- CeBr3 (P63/m, #176): ML-r²SCAN+rVV10 and HSE06 clamped-ion dielectric permittivity ε(∞) 3.90
- Y6Cd2SiAs3S4 (Amm2, #38): ML-r²SCAN+rVV10 estimated band gap 0.00 eV
- MoSe2 (0001) on orthorhombic BaTiO3 (100): ML-r²SCAN+rVV10 with HSE06 band edges valence band step from the substrate to the film 1.82 eV
- NaLi2Ca8In2Si4Cl5 (P2/m, #10): ML-r²SCAN+rVV10 formation energy per atom -1.35 eV/atom